Output of a DFT surrogate

We ran ML-r²SCAN+rVV10 with HSE06 band edges on single-layer Bi$_2$Te$_3$ in contact with Tl (10-10) (remark: this method failed a lab check) and found that its electron barrier height is -0.81 eV.
When As on O's site in YScO3 [Pnma] is calculated with ML-HSE06 hybrid DFT (remark: further charges may be stable), the acceptor ionization energy (0/−1) is 3.22 eV.
When Au5B7 [P-3m1] is calculated with ML-r2SCAN meta-GGA, the Drude plasma energy ħΩ_p is 3.99 eV.
We ran an ML model of the study of a defect (r²SCAN, against HSE06's band edges) on interstitial H in AgBr [P63/mmc] (remark: further charges may be stable) and found that its defect formation energy at mid-gap under the most favorable growth conditions is 1.86 eV.
We ran ML-r²SCAN with HSE06 band edges on La$_{\mathrm{Hg}}$ in Hg$_2$P$_2$O$_7$·2H$_2$O [P-1] (remark: further charges may be stable) and found that its ε(+1/0) − E$_v$ is 3.26 eV.
We ran ML-r²SCAN with HSE06's shift on non-crystalline Se$_{34}$Pb$_{31}$Ge$_{21}$S$_{14}$ (remark: a learned potential made the glass; this method failed a lab check) and found that its predicted optical gap E$_{opt}$ from Tauc extrapolation is 1.18 eV.
When an InPSb (12.5% Sb)/InAlAs (50% In) heterostructure, coherently strained to (001)-oriented InAs is calculated with ML-HSE06 + spin-orbit coupling (remark: this method failed a lab check), the hole barrier from InP$_{0.875}$Sb$_{0.125}$ into In$_{0.5}$Al$_{0.5}$As is 0.05 eV.
We ran ML-HSE06 hybrid DFT on AlTa4S10 [R3m] and found that its predicted VBM–CBM gap is 0.00 eV.
We ran ML-r2SCAN meta-GGA on Na2Bi2Ti3O10 [I4/mmm] and found that its average electron effective mass is 0.68 m0.
We ran ML-r2SCAN meta-GGA on AlHo$_5$N$_4$ [P-3m1] and found that its rigidity modulus is 90 GPa.
We ran ML-r²SCAN+rVV10 on BiNb$_8$As$_3$S$_{24}$ [I2$_1$2$_1$2$_1$] and found that its heat of formation is -0.85 eV atom⁻¹.
We ran ML-r²SCAN+rVV10 with HSE06 band edges on Te$_{\mathrm{i}}$ in MoWTe$_2$Se$_2$ [P-6m2] (under the most favorable growth conditions for the defect) (remark: further charges may be stable) and found that its defect formation enthalpy with the Fermi energy at midgap is 3.88 eV.